Ba4AlZn2As11 in P1, triclinic, at 300 K | ML-r²SCAN+rVV10 | isotopically pure lattice thermal conductivity: 1.0 W/(m K)
Ca4MgSnGeSb4 in P2/m, monoclinic | ML-r2SCAN | estimated band gap: 0.0 eV
Sr2Ca4TaV2B3O18 in P-1, triclinic | ML-r2SCAN | hole mass: 11 m_e
Ni4SeN8O7F16 in Pnnm, orthorhombic, (010) surface plane, from the bulk band edges | ML-HSE06 | ionization energy: 8.4 eV
NiAl(110) on an Y2SiO5(−111) (X2 oxyorthosilicate type) substrate | ML-r²SCAN+rVV10 (remark: this method failed a lab check) | work of separation: 1.1 J/m²
Ag2ZnSnTe3S in Cm, monoclinic, neutral S vacancy (VS), S-rich | ML-r²SCAN+rVV10 | formation energy: 1.8 eV
Hf4MgMn3Cu12Rh4 in R-3m, rhombohedral | ML-r2SCAN | shear modulus: 62 GPa
amorphous GeTe (atomic ratio Ge:Te = 25:75) | ML-r²SCAN with HSE06's shift (remark: a learned potential made the glass; this method failed a lab check) | estimated Tauc gap: 0.6 eV